These calculated values have been blurred a little, so none is exact.

With approximate DFT (r2SCAN), the E_rel (replacing In, InP atomic layer 3, ref. main interface site) for Ge substituting for Ga or In at the In0.5Ga0.5As/InP(001) interface (1.43×10¹⁴ atoms/cm²) is 0.17 eV.
Note on an interstitial sodium impurity at the film-substrate interface of Si0.5Ge0.5 on Si(001) (1.69×10¹⁴ atoms/cm²) (remark: the alloy is an ordered stand-in): relative energy of the interface interstitial (main interface site as zero) with approximate DFT (r2SCAN) is about -0.03 eV.
With exchange and correlation described by approximate hybrid DFT (HSE06), the site energy when replacing aluminum in the interior of Al0.5Ga0.5As, with the main interface site taken as zero for B in place of Al or Ga at the interface of Al0.5Ga0.5As on GaAs(001) (1.56×10¹⁴ per cm²) is 0.0 eV.
If you need the site energy when replacing phosphorus in the interior of In0.5Ga0.5P, with the main interface site taken as zero for In0.5Al0.5P on (001) In0.5Ga0.5P with Se substitution for P at the interface (1.55×10¹⁴ atoms/cm²), approximate hybrid DFT (HSE06) gives -0.1 eV.
The approximate hybrid DFT (HSE06) data give the ΔE vs. main interface site (As site, In0.25Ga0.75As atomic layer 1) for In0.25Ga0.75As on (001) GaAs with N substitution for As at the interface (1.56×10¹⁴ atoms/cm²) as about 0.06 eV.
Turning to In0.5Al0.5As on (001) In0.5Ga0.5As with P substitution for As at the interface (1.44×10¹⁴ atoms/cm²), the approximate DFT (r2SCAN) site energy when replacing arsenic in the interior of In0.5Ga0.5As, with the main interface site taken as zero amounts to about 0.03 eV.
The approximate DFT (r2SCAN) functional places the E(Si site, 3rd atomic layer of Si) − E(main interface site) for substitutional Se on Ge or Si sites at the Ge/Si(001) interface (1.69×10¹⁴ atoms/cm²) at 0.0 eV.
Approximate hybrid DFT (HSE06) puts the site energy when replacing gallium in the interior of GaSb, with the main interface site taken as zero for InAs on (001) GaSb with Zn substitution for Ga at the interface (1.33×10¹⁴ atoms/cm²) at 0.0 eV.
Approximate hybrid DFT (HSE06) puts the relative energy of the interface interstitial (main interface site as zero) for Li as an interstitial at the interface of Ge on Si0.25Ge0.75(001) (1.59×10¹⁴ per cm²) (remark: the alloy is an ordered stand-in) at -0.01 eV.
In approximate hybrid DFT (HSE06), the energy of an interstitial in bulk Si0.5Ge0.5 relative to the main interface site associated with an interstitial bromine impurity at the film-substrate interface of Si0.5Ge0.5 on Si(001) (1.69×10¹⁴ atoms/cm²) (remark: the alloy is an ordered stand-in) is 0.0 eV.
In the case of Ge_Al, Ge_Ga or Ge_In at the In0.5Al0.5As/In0.5Ga0.5As(001) interface (1.44×10¹⁴ atoms/cm²), the site energy when replacing indium in the interior of In0.5Ga0.5As, with the main interface site taken as zero from approximate hybrid DFT (HSE06) is 0.0 eV.
[approximate hybrid DFT (HSE06)] The E_rel (Al site, Al0.25Ga0.75N atomic layer 2, main interface site = 0) for B substituting for Al or Ga at the Al0.25Ga0.75N/GaN(0001) interface (2.85×10¹⁴ atoms/cm²) is about -0.02 eV.
